ML-r²SCAN gives rhombohedral Ag₃Y₃TiSe₈ (space group R3̄m) a formation energy of -1.36 eV per atom.

ML-r2SCAN+U+rVV10 gives orthorhombic C₃H₇NNiO₇ (space group P2₁2₁2₁) a hole mass of 9.1 m_e.

ML-r²SCAN gives MgZr(BO3)2 (space group R-3c) an electron effective mass of 2.50 electron masses.

ML-r²SCAN gives a-Al₂O₃-SiO₂-MgO-TiO₂ (molar ratio 55:24.8:12.4:7.8) (remark: a learned potential made the glass) a formation energy of -3.08 eV/atom.

ML-r2SCAN and r2SCAN+rVV10 gives BaB4Se7 (space group Pc) an electronic permittivity of 6.64.

ML-r²SCAN gives the (310) surface of MgSc2NbSi3 (space group P4/mbm) a surface energy of 1.56 J/m².

ML-r²SCAN gives tetragonal Ba₃Ca₄AlSi₇ (space group P4mm) a phonon-limited resistivity at 300 K of 109 μΩ cm.

ML-r²SCAN gives a (001)-oriented surface of tetragonal YBi₂O₄Br (space group P4/mmm) an ionization energy of 7.00 eV.